# Properties predicted by machine learning for known or invented materials (not simulated directly)

[ML-r2SCAN] SrMgAlGaCu2Ag2 (space group Cmm2): plasma frequency = 5.68 eV
[ML-r2SCAN+U] W12BiCuIn11Tm2O52 (space group P-1) (remark: 4f levels left out): estimated band gap Eg = 0.82 eV
[ML-r2SCAN] YMnZn3As2Rh5 (space group P4/mmm): plasma frequency = 3.07 eV
[ML-HSE06] GaNaSiO4 (space group I-4): estimated band gap Eg = 6.00 eV